At the ML-r2SCAN+rVV10 level, the (001) face of Se₅O₄F₂₂ [I4₁/a] shows an IP of 10.27 eV.

At the ML-r2SCAN meta-GGA level, the (11̄0) face of Ca₁₆Ge₁₅CO₄₈ [P1̄] shows a surface energy of 1.28 J/m^2.